Surrogate-model predictions for known or invented materials (not simulated directly):

NaBeVO4 in I-4 was studied in ML-r2SCAN, where its energy of formation equals -2.61 eV/atom. amorphous La0.6Hf0.4O1.03N0.44 on 4H-SiC was studied in ML-r2SCAN with hybrid band edges (remark: a learned potential made the glass; this method failed a lab check), where its electron barrier equals 0.06 eV. Within ML-r2SCAN+rVV10 with HSE06 band edges, the Ba3GeO(010)/InSb(110) interface is found to have a valence offset (film less substrate) of 0.23 eV. Within ML-r2SCAN, Pt2InGa in P4/mmm is found to have a plasma frequency of 7.16 eV.